Machine-learning estimates, not calculations

Calculations on fluorine replacing a phosphorus atom next to a missing phosphorus atom in zinc-blende InP (space group F-43m) with estimated HSE06 yield a binding energy (positive if they attract) (F_P(0) + v_P(-1) → F_P–v_P(-1)) of 0.75 eV.